Calculated results with some random noise added

[approximate HSE06] HfO2 in Pca21, substitutional C on the O site and the F_O substitutional defect on neighbouring sites: binding energy (positive if they attract) (C_O(+3) + F_O(+1) → C_O–F_O(+4)) = -0.09 eV
[approximate HSE06] α-Al2O3 in R-3c, Mg on Al's site next to Zr on Al's site: binding energy (positive if they attract) (Mg_Al(-1) + Zr_Al(0) → Mg_Al–Zr_Al(-1)) = -0.08 eV
[approximate HSE06] Hf0.5Zr0.5O2 in hafnia's polar orthorhombic form, with Hf and Zr in alternate (001) planes, Al substituting for Zr adjacent to the Y_Hf substitutional defect: binding energy of the complex formed via Al_Zr(0) + Y_Hf(0) → Al_Zr–Y_Hf(0) = 1.35 eV
[approximate HSE06] β-Ga2O3, Ti substituting for Ga paired with the O vacancy: neutral-state association energy = 0.22 eV
[approximate HSE06] m-ZrO2, Ta_Zr-V_O complex: energy lowering upon pairing, Ta_Zr(+1) + v_O(+1) → Ta_Zr–v_O(+2) = -0.17 eV
[approximate HSE06] 4H-SiC, complex of a P_C substitution and an O_i interstitial: binding energy (positive if they attract) (P_C(+1) + O_i(-2) → P_C–O_i(-1)) = 1.07 eV
[approximate HSE06] InGaZnO4 in P2/m, one Zn atom in place of a host Ga atom adjacent to a vacancy left by a missing O atom, an ordered alloy: energy released by the reaction Zn_Ga(-1) + v_O(+2) → Zn_Ga–v_O(+1) = 0.96 eV
[approximate HSE06] bixbyite In2O3, nearest-neighbor pair of a silicon atom occupying an indium site and a C_O substitution (remark: C_O–Si_In(+3) has rearranged away from the named sites): energy gain upon C_O(+2) + Si_In(+1) → C_O–Si_In(+3) = 1.16 eV
[approximate HSE06] wurtzite AlN, 1NN complex of Ge occupying one Al site with the N interstitial: binding energy for E_F pinned at the valence band's top = -1.2 eV
[approximate HSE06] cassiterite (SnO2), substitutional N on the O sublattice beside Ga substituting for Sn (remark: Ga_Sn–N_O(+4) may not be converged; N_O(+4) may not be converged; the host may rearrange around N_O(+4)): binding energy (positive if they attract) (Ga_Sn(0) + N_O(+4) → Ga_Sn–N_O(+4)) = 4.13 eV
[approximate HSE06] 2H-WS2, complex of nitrogen on the sulfur site and a tungsten vacancy: reaction energy gain for N_S(-1) + v_W(-1) → N_S–v_W(-2) = -0.36 eV
[approximate HSE06] zinc-blende GaAs, complex of substitutional Cu on the Ga sublattice and a Si_As substitution (remark: Cu_Ga–Si_As can rearrange into a lower defect): pair binding energy at total charge -3 = -0.97 eV
[approximate HSE06] hafnon (HfSiO4), N_O substitutional defect adjacent to substitutional B on the Si site (remark: B_Si–N_O(+1) has rearranged away from the named sites): binding energy for B_Si(0) + N_O(+1) → B_Si–N_O(+1) = 3.15 eV
[approximate HSE06] SiGe, ordered as zinc blende (the real alloy is random), C replacing a Si atom beside substitutional B on the Ge sublattice (remark: B_Ge–C_Si(-1) can rearrange into a lower defect; C_Si(0) can rearrange into a lower defect): binding energy (positive if they attract) (Fermi level at the valence band's top) = -0.63 eV
[approximate HSE06] quartz (SiO2) in P3221, 1NN complex of an interstitial Li atom with substitutional S on the O site (remark: the host may rearrange around S_O–Li_i(0)): neutral complex dissociation energy = 0.12 eV
[approximate HSE06] cubic GaP, 1NN complex of Mg on the Ga sublattice with the H interstitial: binding energy (Fermi level at mid-gap) = 0.41 eV